Estimates, from a fitted model

Columns: ML-estimated forbidden gap [electron volts]; ML-estimated volume per atom [Å³]
Hg5GaAlS0.25Te7.75 is 0.75, 32
LiMoCl6 is 1.50, 24
YAgGeS4 is 2.61, 22
Rb6Ge0.1Si2.9O9 is 5.51, 18.1
CdHg4C6S6Br4N5.4O0.6 is 3.08, 23
AgIn3Ba12As6O8 is 1.12, 26
CrCo(SO3)2 is 3.01, 12.4
ordered Si0.5Ge0.5Se2 (space group I-4) is 2.43, 26
MgSeO3 is 5.43, 11.6
Mn0.84Ni1.16P2S6 is 1.71, 19.7
Na0.05K0.95Ag2PS4 is 2.91, 23
Sn0.95Sb0.05O2 is 3.91, 11.9
Zn0.88Ca0.12O is 3.38, 12.6
TcBa2O4 is 1.28, 15.5
Hg0.03In0.8Sb0.97Te0.2 is 0.37, 30
TaRb3F8 is 6.84, 17.5
Ca4PtZr3O12 is 2.97, 12.5
CeHo3Te6 is 0.63, 32
Cu2MoMn2O9 is 1.37, 10.9
Ba3GeIn2Se8 is 2.18, 30
YBrO is 5.78, 20
NH4PbAl5OI1.5F0.5 is 2.11, 17.6
NdAl3Fe4O12 is 2.16, 10.1
Fe2K2S5 is 1.21, 25